Surrogate-model predictions (not calculations).

When monolayer MoSe2 contacted by TaC(100) is calculated with ML-r²SCAN+rVV10, the ideal work of separation (unrelaxed) is 0.72 J/m². We ran ML-r²SCAN with HSE06 band edges on a zinc-on-strontium antisite in tetragonal ZnSr2N2 (I4/mmm) (at the allowed chemical potentials that minimize its formation energy) (remark: further charges may be stable) and found that its midgap formation energy is 2.51 eV. When the junction between In0.1875Al0.125Ga0.6875As and Si0.125Ge0.84375Sn0.03125, (110) orientation, at the in-plane lattice constant of GaAs is calculated with ML-HSE06+SOC (remark: this method failed a lab check), the valence-band edge of In0.1875Al0.125Ga0.6875As above that of Si0.125Ge0.84375Sn0.03125 is -0.52 eV. We ran ML-r2SCAN on the hexagonal Hf3Zr (10-11) surface (P6_3/mmc) and found that its surface energy per unit area is 2.06 J/m². We ran ML-r²SCAN+rVV10 on amorphous C54Ag27Zr19 oxide (remark: a learned potential made the glass) and found that its ΔEf is -2.20 eV atom⁻¹. When the rhombohedral NdNaS2 (10-11) surface (R-3m) (from the bulk band edges) is calculated with ML-r2SCAN (remark: 4f levels left out), the IP is 5.38 eV. When the junction between PbZrxTi1−xO3 (x = 0.25) and KNbO3, (001) orientation, at the in-plane lattice constant of KTa0.25Nb0.75O3 is calculated with an ML model of a dielectric-dependent hybrid+SOC (remark: this method failed a lab check), the conduction-band edge of KNbO3 above that of PbZr0.25Ti0.75O3 is -0.41 eV. We ran ML-r²SCAN+rVV10 on a-SnO2-CaO-Ga2O3 (molar ratio 48.7:47.7:3.6) (remark: a learned potential made the glass) and found that its ΔEf is -2.35 eV atom⁻¹. When Ca3MgTe4 (Cmmm) is calculated with ML-HSE06, the electronic dielectric constant is 6.21. We ran ML-HSE06 on La6BaO4(VO4)4 (P-1) and found that its static dielectric constant is 16.1. When amorphous SiO2/HfO2 with an oxide layer of 50% Ga and 50% Mo is calculated with ML-r2SCAN (remark: a learned potential made the glass; this method failed a lab check; the HfO2 is largely crystalline), the Vth change is -0.018 V. When antimony on the tellurium site in orthorhombic TeO2 (tellurium dioxide) (P2_12_12_1) is calculated with ML-HSE06 (remark: further charges may be stable), the acceptor level (0/-) above Ev is 1.12 eV. We ran ML-HSE06 on a learned potential's paths on Cu migration by the vacancy mechanism in SrCuSbTeSe2 (P21/m) (charge: 1, path: the easiest) and found that its E_mig is 0.53 eV. We ran ML-PBEsol+SOC on YCu5 (P6/mmm) and found that its electron-phonon resistivity at 300 K is 10.3 μΩ cm. When triclinic Co2Sr2O5 (P-1) is calculated with ML-r2SCAN (remark: without LO-TO splitting), the highest phonon wavenumber at q = 0 (without LO–TO splitting) is 686 cm^-1. We ran ML-r2SCAN on the (110) surface of tetragonal AlPO4 (aluminum phosphate) (I4/m) and found that its IP is 8.22 eV.